Estimates, from a fitted model

For each compound: ML-estimated formation enthalpy per atom [eV/at.]; ML-estimated thermal conductivity [W/mK]
Ba₂H₆Mn is -0.51 2.45
Na3HoCo3I6Cl6 is -1.3 0.68
MgSnAg2S4 is -0.65 0.90
NdAs₃S₉ is -0.54 1.25
RbBrF4 is -1.7 0.71
Gd₄Cl₂O₅ is -3.6 2.54
Hf₀.₉₆Zr₀.₀₄Te₂ (P3̄m1, No. 164) is -1.0 2.24
K₂BeCl₄ is -2.1 1.30
Gd5Au3 is -0.70 3.40
Cd₃S₄ is -0.60 1.64
Ca₄SnN₄ is -0.9 4.19
Sr₃W₂O₇ is -2.7 6.0
CeMn₂ is -0.13 5.5
Li₃PrMnF₁₀ is -3.3 1.84
ZnRe₃O₇ is -1.6 4.85
V₂H₄O₃ is -1.4 6.4
K2Sn4S9 is -0.77 1.43
Yb₅Ru₂ is -0.27 3.63
MgH₄(BrO)₂ is -1.4 1.60
AgF₅ is -0.72 1.82
Ir2Ru is -0.02 116
RuO₄ is -0.64 3.62
Se₃F is -0.47 1.28
Al₉Co₃Ni₂ is -0.50 21.7